The following values are all machine-learning estimates of the named functional's results, rather than calculations or measurements. Some random noise has been added.

With the surrogate hybrid DFT (HSE06) functional, the pairwise binding energy for W at a site normally held by Mo in the first coordination shell of an adsorbed Li atom in MoS2 monolayer (remark: all defects neutral) works out to about 2.0 eV.
At the surrogate hybrid DFT (HSE06) level, the pairing energy (isolated neutral defects minus neutral pair, positive if bound) for MoS2 monolayer with a single Sb atom replacing Mo sitting right next to the In-on-Mo substitution is about 1.06 eV.
System: B on Ge's site next to interstitial Cl in rutile GeO2 (P42/mnm); functional: surrogate hybrid DFT (HSE06); binding energy (positive if they attract) (between neutral defects): about 3.87 eV.
In the case of a nearest-neighbor Zr_i–Pt_La pair in hexagonal La2O3, the association energy (neutral pair from neutral constituents, positive = bound) from surrogate hybrid DFT (HSE06) is about 4.84 eV.
System: Te on Se's site next to interstitial Mn in 2H-WSe2 (P63/mmc); functional: surrogate hybrid DFT (HSE06); pair binding energy (neutral defects, positive means attraction): about 0.1 eV.
Modelling N on P's site next to Zr on Ga's site in zinc-blende GaP (F-43m) with surrogate hybrid DFT (HSE06), one finds that the binding energy (positive if they attract) (between neutral defects) is 1.36 eV.
The surrogate hybrid DFT (HSE06) prediction for the binding energy E_b (neutral defects, > 0 is attractive) of a Zr–Se defect pair (ZrIn–SeP) in InP (indium phosphide) is about 0.5 eV.
The value we adopt for the surrogate hybrid DFT (HSE06) binding energy E_b for neutral defects (> 0 is attractive) of a selenium–palladium defect pair (Se_O–Pd_La) in rhombohedral perovskite lanthanum aluminium oxide is about 2.3 eV.
For the binding energy (positive if they attract) (between neutral defects) for the N–B complex (N<sub>i</sub>–B<sub>i</sub>) in tetragonal O<sub>3</sub>SrTi (I4/mcm, no. 140), the surrogate hybrid DFT (HSE06) value is about 4.4 eV.
For a system consisting of the N<sub>P</sub>–Zn<sub>i</sub> pair in indium phosphide (InP), the surrogate hybrid DFT (HSE06) pair binding energy for neutral pair from neutral constituents (positive = bound) is about 0.5 eV.
Evaluating the E_bind for neutral pair from neutral constituents (energy cost of separating the pair) for a complex of As-site Si and Cu in an interstitial position in cubic BAs with surrogate hybrid DFT (HSE06) gives about 1.7 eV.
For substitutional Bi on the O site neighboring substitutional Sb on the O site in anatase (TiO$_2$), the surrogate hybrid DFT (HSE06) binding energy (positive if they attract) (between neutral defects) is 1.7 eV.
With surrogate hybrid DFT (HSE06), the binding energy (energy cost of separating the pair) for neutral defects for the Zr_Ti–Cr_i pair in anatase TiO2 is 0.5 eV.
For the association energy (positive if bound) for neutral defects of Na on Ca's site next to S on F's site in CaF2 (Fm-3m), surrogate hybrid DFT (HSE06) yields 2.3 eV.
As for the hafnium-tantalum pair (Hf(i)–Ta(i)) in gallium antimonide (GaSb), the E_bind (positive means attraction) for neutral pair from neutral constituents with surrogate hybrid DFT (HSE06) comes out at about 0.9 eV.
The short answer is that the surrogate hybrid DFT (HSE06) E_bind (neutral pair from neutral constituents, positive means attraction) for a Sb-on-S substitution paired with a Pt-on-Zn substitution in cubic ZnS is 3.38 eV.
We report the surrogate hybrid DFT (HSE06) binding energy (energy released when two neutral defects form a neutral pair) for Al occupying one Te site adjacent to In substituting for Te in MoTe2 monolayer as 0.8 eV.
The surrogate hybrid DFT (HSE06) functional places the pair binding energy (neutral defects, > 0 is attractive) for an interstitial W atom paired with Ta substituting for Si (W$_{i}$–Ta$_{Si}$) in zircon-type ZrSiO$_{4}$ at about 0.4 eV.
